# Approximate values from a learned model for known or invented materials

## S0.79Si0.14Se0.07 glass
an ML model of a learned potential results
mass density (ρ): 1.97 g/cm³

## amorphous As58Ta42 oxynitride with 14% N
an ML model of a learned potential results
mass density (ρ): 5.31 g/cm³

## germanium yttrium oxynitride glass (Ge0.52Y0.48O1.346N0.276)
an ML model of a learned potential results
mass density (ρ): 4.62 g/cm³

## Si0.52Sc0.48Ox glass
an ML model of a learned potential results
mass density (ρ): 2.92 g/cm³

## Al0.48Si0.3Mg0.18Ti0.04Ox glass
an ML model of a learned potential results
mass density (ρ): 2.67 g/cm³

## amorphous Sb70Ti30 oxide
an ML model of a learned potential results
mass density (ρ): 4.39 g/cm³

## germanium oxynitride glass (GeO1.106N0.596)
an ML model of a learned potential results
mass density (ρ): 3.84 g/cm³

## Se0.79Sb0.11Ga0.1 glass
an ML model of a learned potential results
mass density (ρ): 4.61 g/cm³